# Properties predicted by machine learning

Calculations on LaHfAl3 (Pbcm) with ML-DFT-r2SCAN yield a smallest principal Drude plasma energy ħω_p of 1.9 eV.

Calculations on Zr₅V₃Se (P6₃/mcm) with ML-DFT-r2SCAN yield a smallest principal Drude plasma energy ħω_p of 1.6 eV.

With ML-DFT-r2SCAN, we obtain for LiY₂Nb₂Zn₅ (R3m) a smallest principal Drude plasma energy ħω_p of 2.1 eV.

With ML-r2SCAN+rVV10, we obtain for Nb₇CuB₂AsS₇ (P3m1) a smallest principal Drude plasma energy ħω_p of 0.8 eV.

With ML-DFT-r2SCAN, we obtain for Sc3Pt5 (P4/mmm) a smallest principal Drude plasma energy ħω_p of 4.1 eV.

With ML-DFT-r2SCAN, we obtain for La₁₆Ag₃Pd₂Se (P-4) a smallest principal Drude plasma energy ħω_p of 1.5 eV.

Calculations on Sc₄PdAgAl₂ (I4/mmm) with ML-DFT-r2SCAN yield a smallest principal Drude plasma energy ħω_p of 3.4 eV.

With ML-DFT-r2SCAN, we obtain for AgPd5Sb6 (C2/m) a smallest principal Drude plasma energy ħω_p of 4.5 eV.

Calculations on CaLa₃Pd₄ (P4/mmm) with ML-DFT-r2SCAN yield a smallest principal Drude plasma energy ħω_p of 4.3 eV.

Calculations on Ni₂₁Ge₂₈BPd₈ (Pm) with ML-DFT-r2SCAN yield a smallest principal Drude plasma energy ħω_p of 2.6 eV.

Calculations on Ba₂RuCuN (P4/mmm) with ML-r2SCAN+rVV10 yield a smallest principal Drude plasma energy ħω_p of 2.5 eV.

With ML-DFT-r2SCAN, we obtain for Ru₂ScGe (P4/mmm) a smallest principal Drude plasma energy ħω_p of 4.9 eV.

With ML-DFT-r2SCAN, we obtain for CaMg5Pd6 (P2/m) a smallest principal Drude plasma energy ħω_p of 5.5 eV.

Calculations on AgW2Te4 (Pm) with ML-r2SCAN+rVV10 yield a smallest principal Drude plasma energy ħω_p of 1.0 eV.

With ML-DFT-r2SCAN, we obtain for MnGa₇Fe₆NiIr₅ (P3m1) a smallest principal Drude plasma energy ħω_p of 3.3 eV.

With ML-DFT-r2SCAN, we obtain for La₂CoIn (C2/m) a smallest principal Drude plasma energy ħω_p of 2.0 eV.

With ML-DFT-r2SCAN, we obtain for Cu₂Tc (I4/mmm) a smallest principal Drude plasma energy ħω_p of 4.8 eV.

Calculations on CaMgIn₂P₄ (Amm2) with ML-DFT-r2SCAN yield a smallest principal Drude plasma energy ħω_p of 0.9 eV.

Calculations on TiVSiAl (C2/m) with ML-DFT-r2SCAN yield a smallest principal Drude plasma energy ħω_p of 2.1 eV.

With ML-DFT-r2SCAN, we obtain for Zr₅InCu₆Hg₃Pd (R-3) a smallest principal Drude plasma energy ħω_p of 2.0 eV.

With ML-DFT-r2SCAN, we obtain for Nb₆PtAl (Pm-3) a smallest principal Drude plasma energy ħω_p of 3.0 eV.

With ML-DFT-r2SCAN, we obtain for SrPd₂Ir₃ (P6/mmm) a smallest principal Drude plasma energy ħω_p of 4.5 eV.

Calculations on Sr₂Al₂Ag₅P₃Ru₂ (Cmcm) with ML-DFT-r2SCAN yield a smallest principal Drude plasma energy ħω_p of 1.9 eV.

Calculations on NbPd₂Au₆ (C2/m) with ML-DFT-r2SCAN yield a smallest principal Drude plasma energy ħω_p of 3.1 eV.

Calculations on Ca₃Au₄Bi₄ (Immm) with ML-r2SCAN+rVV10 yield a smallest principal Drude plasma energy ħω_p of 1.9 eV.

Calculations on Hf₆Pd₅Zn (P1) with ML-DFT-r2SCAN yield a smallest principal Drude plasma energy ħω_p of 2.2 eV.

With ML-r2SCAN+rVV10, we obtain for KSr₄Ag₂Si₂Cl₂F (R-3m) a smallest principal Drude plasma energy ħω_p of 0.1 eV.

With ML-DFT-r2SCAN, we obtain for TiRu₆Ga₅ (Cmmm) a smallest principal Drude plasma energy ħω_p of 4.4 eV.

Calculations on LaY5Ag4 (P4/mmm) with ML-DFT-r2SCAN yield a smallest principal Drude plasma energy ħω_p of 2.4 eV.

Calculations on Sr₂Pd₃ZnGe₄ (P4mm) with ML-DFT-r2SCAN yield a smallest principal Drude plasma energy ħω_p of 3.5 eV.

With ML-DFT-r2SCAN, we obtain for LaAu₂InSn (P4/nmm) a smallest principal Drude plasma energy ħω_p of 4.4 eV.

Calculations on CaAgInB₂ (I-4m2) with ML-DFT-r2SCAN yield a smallest principal Drude plasma energy ħω_p of 4.3 eV.